According to ML-r2SCAN meta-GGA, Ni6ZnSb in Fm-3m, cubic has a density of 9.5 g/cm³. At the ML-r2SCAN meta-GGA level, Ba5SrIn16Rh3 in P4/mmm, tetragonal shows a density of 6.60 g/cm³. At the ML-r2SCAN meta-GGA level, BaIn in I4/mmm, tetragonal shows a density of 5.46 g/cm³. At the ML-r²SCAN+rVV10 level, La6Ge3I5 in C2/m, monoclinic shows a density of 5.51 g/cm³. According to ML-r2SCAN meta-GGA, SrAu2GaS4 in I-42m, tetragonal has a density of 6.47 g/cm³. According to ML-r2SCAN meta-GGA, Nd6HfIn3CuSe15 in P1, triclinic has a density of 6.47 g/cm³. According to ML-r2SCAN meta-GGA, Mo3Fe10Al20Ge6 in I4/mmm has a density of 5.63 g/cm³. At the ML-r2SCAN meta-GGA level, KYPt7 in R-3m shows a density of 15.0 g/cm³. At the ML-rev-vdW-DF2 level, AlNi3MoSe14 in I-42d, tetragonal shows a density of 5.46 g/cm³. At the ML-r²SCAN+rVV10 level, Cs10GaAs14O3SBr2 in P1, triclinic shows a density of 3.93 g/cm³. At the ML-r²SCAN+rVV10 level, ordered Rb0.625Li0.375Br in R-3m, rhombohedral shows a density of 3.44 g/cm³. According to ML-r²SCAN+rVV10, RbLaS2 in P63/mmc, hexagonal has a density of 3.95 g/cm³. According to ML-r²SCAN+rVV10, (HfH6Hg3)(Hg3O4) in P-1, triclinic has a density of 9.00 g/cm³. At the ML-GGA-PBEsol level, V5Au25Te8 in I4/m shows a density of 13.3 g/cm³. According to ML-r2SCAN meta-GGA, TiSnO4 in Aem2, orthorhombic has a density of 5.62 g/cm³. According to ML-r²SCAN+rVV10, LiBe2AlSiP4 in I-4, tetragonal has a density of 2.28 g/cm³.